Machine-learning estimates, not calculations

Crystal; Theory; Ideal work of separation [J m-2]
C2/m Ni3Sn4(001) on Fd-3m ZrW2(100); ML-r2SCAN+rVV10; 3.5
Aem2 Ta3S2(010) on P-421c Pd4Se(110); ML-r2SCAN+rVV10; 1.8